Estimated by a model fitted to DFT

1. aragonite-type NdBO3 (011) with a hexagonal MoN (11-20) overlayer: ML-predicted r2SCAN+rVV10 (remark: this method failed a lab check: work of separation) work of separation 1.95 J/m²
2. monoclinic Ni5Ge3 (100) with a cubic LaS (100) overlayer: ML-predicted r2SCAN+rVV10 work of separation 2.14 J/m²
3. tetragonal Pt3Ge (211) with a rhombohedral B13C2 (01-15) overlayer: ML-predicted r2SCAN+rVV10 work of separation 3.53 J/m²
4. hexagonal TiSe (10-10) with an α-MoB (001) overlayer: ML-predicted r2SCAN+rVV10 work of separation 2.28 J/m²
5. chalcopyrite AgGaTe2 (101) with a hexagonal TaSi2 (10-10) overlayer: ML-predicted r2SCAN+rVV10 (remark: this method failed a lab check: work of separation) work of separation 1.5 J/m²
6. cubic La2O3 (110) with a cubic BAs (110) overlayer: ML-predicted r2SCAN+rVV10 work of separation 0.76 J/m²
7. orthorhombic Bi2GeO5 (100) with a TiO2 (112) (I4_1/amd) overlayer: ML-predicted r2SCAN+rVV10 work of separation 1.34 J/m²
8. tetragonal Ta3B2 (110) with a trigonal NiTe2 (0001) overlayer: ML-predicted r2SCAN+rVV10 work of separation 2.58 J/m²
9. fcc Ni (111) with a hexagonal Be (10-10) overlayer: ML-predicted r2SCAN+rVV10 work of separation 4.54 J/m²
10. hexagonal InN (10-10) with a tetragonal Sr2TiO4 (001) overlayer: ML-predicted r2SCAN+rVV10 work of separation 1.09 J/m²
11. tetragonal TeO2 (101) with a cubic Fe (110) overlayer: ML-predicted r2SCAN+rVV10 (remark: this method failed a lab check: work of separation) work of separation 2.2 J/m²
12. hexagonal Zr (10-10) with a tetragonal MoSi2 (001) overlayer: ML-predicted r2SCAN+rVV10 work of separation 4.33 J/m²
13. orthorhombic ZrGe2 (001) with an AuCu3-type TmIn3 (110) overlayer: ML-predicted r2SCAN+rVV10 work of separation 1.71 J/m²
14. P212121 GeF2(100) on P-43m Cu3VS4(110): ML-predicted r2SCAN+rVV10 work of separation 0.61 J/m²
15. W(110) on TaSi2(10−11) (C40 structure): ML-predicted r2SCAN+rVV10 (remark: this method has passed no lab check, and failed one on pairs that react) work of separation 4.53 J/m²
16. hexagonal Zr (0001) with a B2 HoRh (100) overlayer: ML-predicted r2SCAN+rVV10 work of separation 4.49 J/m²
17. tetragonal CuMnAs (100) with a D022 NbGa3 (001) overlayer: ML-predicted r2SCAN+rVV10 work of separation 2.56 J/m²
18. fcc Pt (111) with an orthorhombic NiGe (001) overlayer: ML-predicted r2SCAN+rVV10 work of separation 3.55 J/m²
19. Fdd2 PtF4(010) on R3m MoS2(0001): ML-predicted r2SCAN+rVV10 work of separation 0.4 J/m²
20. Pm-3m FeRh(111) on Pm-3m FeNi3(111): ML-predicted r2SCAN+rVV10 work of separation 4.24 J/m²
21. C15 NdPt2 (111) with a cubic LuMg (111) overlayer: ML-predicted r2SCAN+rVV10 work of separation 3.82 J/m²
22. SnO2 (100) with a Cu3Au (111) overlayer: ML-predicted r2SCAN+rVV10 (remark: this method failed a lab check: a work of adhesion's change between two substrates) work of separation 1.27 J/m²
23. β-Mo2N (101) with a β′-NbRu (101) overlayer: ML-predicted r2SCAN+rVV10 work of separation 5.19 J/m²
24. rhombohedral La2GeI2 (0001) with a tetragonal CoGa3 (111) overlayer: ML-predicted r2SCAN+rVV10 (remark: this method failed a lab check: work of separation) work of separation 0.37 J/m²
25. cubic SrS (100) with a bcc V (100) overlayer: ML-predicted r2SCAN+rVV10 (remark: this method failed a lab check: work of separation) work of separation 1.07 J/m²
26. α-Ti3AlC2 (0001) with a cubic YB12 (110) overlayer: ML-predicted r2SCAN+rVV10 work of separation 5.35 J/m²
27. I4/m Ta4N5(100) on P4/nmm ZrSiSe(001): ML-predicted r2SCAN+rVV10 work of separation 1.22 J/m²
28. monoclinic Ag2SiS3 (10-1) with a trigonal ZrS2 (0001) overlayer: ML-predicted r2SCAN+rVV10 work of separation 0.21 J/m²
29. TaSi2 (0001) with a Ni (111) overlayer: ML-predicted r2SCAN+rVV10 (remark: this method has passed no lab check, and failed one on pairs that react) work of separation 4.71 J/m²
30. Pnma HfSi(110) on P63/mcm Ti5Si3(10-10): ML-predicted r2SCAN+rVV10 work of separation 4.05 J/m²
31. triclinic HfZrO4 (101) [baddeleyite (-101)] with a cubic ThN (100) overlayer: ML-predicted r2SCAN+rVV10 (remark: this method failed a lab check: work of separation) work of separation 1.69 J/m²
32. SiO2 (100) (I-42d) with a fcc Cu (100) overlayer: ML-predicted r2SCAN+rVV10 (remark: this method failed a lab check: work of separation) work of separation 1.75 J/m²